ML estimates (not simulated directly):

In2SiS5 [#2] by ML-r2SCAN+rVV10 shifted to the HSE06 gap → η_max of an ideal 0.5 μm thick solar cell (direct transitions only) 6.7 %